Estimated by a model fitted to DFT

diamond-cubic Ge (Fd-3m), Al on Ge's site next to O on Ge's site; estimated HSE06 (remark: shallow levels aren't counted); transition level above valence band (0/-1) 0.49 eV
wurtzite AlN (P63mc), K_Al-Si_Al pair; ML-estimated HSE06 (remark: shallow levels aren't counted); E(0/-1) − E_VBM 1.6 eV
3C-SiC, N occupying one C site and Ga on the C sublattice side by side; ML-estimated HSE06 (remark: shallow levels aren't counted); +2/+1 thermodynamic level (from VBM) 0.23 eV
crystalline InGaZnO4, with Ga and Zn ordered in rows, single Si atom replacing In immediately neighbouring a vacancy on the In sublattice; surrogate HSE06 (remark: shallow levels aren't counted); transition level above valence band (+1/-1) 1.12 eV
β-Si3N4 (P63/m), As_N substitution paired with indium in place of one silicon atom; surrogate HSE06 (remark: shallow levels aren't counted); 0/-1 charge-state transition energy above the VBM 2.21 eV
monoclinic HfO2, Cd on Hf's site next to In on Hf's site; ML-HSE06 (remark: shallow levels aren't counted); (+1/0) level measured from the valence band maximum 0.29 eV
bixbyite Sc2O3, Li_Sc-Zn_Sc complex; ML-estimated HSE06 (remark: shallow levels aren't counted); transition level above valence band (0/-1) 1.23 eV
C-type Y2O3, C substituting for Y and the Na-on-Y substitution side by side; ML-HSE06 (remark: shallow levels aren't counted); transition level above valence band (+2/+1) 0.48 eV
zinc-blende InP, Mo_In substitutional defect and substitutional P on the In site on neighbouring sites; ML-predicted HSE06 (remark: shallow levels aren't counted); ε(+3/+2) − E_V 0.48 eV
alpha-quartz SiO2 (P3221), complex of Cu substituting for Si and a N atom at an interstitial site; surrogate HSE06 (remark: shallow levels aren't counted); -1/-2 charge-state transition energy above the VBM 4.75 eV
rhombohedral LaAlO3, Be_La-Ta_La pair; estimated HSE06 (remark: shallow levels aren't counted); transition level above valence band (0/-1) 4.54 eV
bulk hexagonal BN, C on N's site next to Si on B's site; ML-predicted HSE06 (remark: shallow levels aren't counted); location of ε(+1/0) above the valence band edge 0.7 eV
θ-Al2O3, nearest-neighbour configuration of Nb occupying one Al site and C at a site normally held by O; ML-predicted HSE06 (remark: shallow levels aren't counted); +6/+5 ionization level above the VBM 0.57 eV
zircon, ZrSiO4, Be on Si's site next to Ge on Zr's site; ML-HSE06 (remark: shallow levels aren't counted); ε(-1/-2) − E_V 1.72 eV
bulk 2H-MoS2, interstitial Mn next to interstitial Ni; ML-predicted HSE06 (remark: shallow levels aren't counted); transition level above valence band (+3/+2) 0.03 eV
silicon, Au_Si-Zn_Si complex; ML-estimated HSE06 (remark: shallow levels aren't counted); -1/-2 thermodynamic level (from VBM) 1.11 eV
hafnon, HfSiO4, Zn_Si substitutional defect with La substituting for Hf as its nearest neighbour; estimated HSE06 (remark: shallow levels aren't counted); thermodynamic charge transition level (-2/-3) from the valence band 2.24 eV
wurtzite BeO (P63mc), tellurium replacing an oxygen atom beside magnesium on the beryllium site; surrogate HSE06 (remark: shallow levels aren't counted); +2/+1 charge-state transition energy above the VBM 1.78 eV
zinc-blende CdTe, nearest-neighbor pair of a V_Te vacancy and Br at a Te site; estimated HSE06 (remark: shallow levels aren't counted); location of ε(+3/+1) above the valence band edge 0.81 eV
rutile (TiO2), nearest-neighbor pair of Zr replacing a Ti atom and substitutional Si on the Ti sublattice; ML-predicted HSE06 (remark: shallow levels aren't counted); ε(+1/0) − E_V 0.35 eV
bulk 2H-WSe2, nearest-neighbour pair of the Zr-on-W substitution and P occupying one W site; ML-estimated HSE06 (remark: shallow levels aren't counted); transition level for -2/-3 relative to the VBM 1.15 eV
zinc-blende ZnS (F-43m), Ag on Zn's site next to interstitial K; surrogate HSE06 (remark: shallow levels aren't counted); +1/0 charge-state transition energy above the VBM 0.22 eV
diamond (C), N on C's site next to O on C's site; ML-HSE06 (remark: shallow levels aren't counted); (+1/0) level measured from the valence band maximum 2.21 eV
monoclinic ZrO2, Sc on Zr's site next to Zn on Zr's site; ML-estimated HSE06 (remark: shallow levels aren't counted); ε(0/-1) − E_V 0.98 eV
β-Ga2O3 (C2/m), Mn on Ga's site next to Mo on Ga's site; estimated HSE06 (remark: shallow levels aren't counted); E(+1/0) − E_VBM 2.51 eV
bixbyite In2O3 (Ia-3), Li substituting for In as a nearest neighbour of one Al atom in place of a host In atom; estimated HSE06 (remark: shallow levels aren't counted); ε(0/-1) above the valence band maximum 1.1 eV
MgO (Fm-3m), As-on-O substitution and substitutional Te on the O site on neighbouring sites; estimated HSE06 (remark: shallow levels aren't counted); transition level for +1/0 relative to the VBM 2.81 eV
litharge-type SnO, Fe_i-Mn_i complex; estimated HSE06 (remark: shallow levels aren't counted); +2/+1 ionization level above the VBM 0.41 eV
HfZrO4 (Pc), As_Hf-Cu_Hf complex, an ordered alloy; ML-predicted HSE06 (remark: shallow levels aren't counted); thermodynamic charge transition level (-1/-2) from the valence band 2.7 eV
wurtzite GaN, nearest-neighbour configuration of a single O atom replacing N and an extra Ga atom between lattice sites; estimated HSE06 (remark: shallow levels aren't counted); transition level above valence band (+4/+2) 1.2 eV
zinc-blende GaP, substitutional As on the P site and Sr at a site normally held by Ga on neighbouring sites; ML-estimated HSE06 (remark: shallow levels aren't counted); ε(+1/0) above the valence band maximum 0.14 eV
cubic GaAs, substitutional niobium on the gallium sublattice paired with tantalum substituting for gallium; estimated HSE06 (remark: shallow levels aren't counted); +3/+2 thermodynamic level (from VBM) 0.04 eV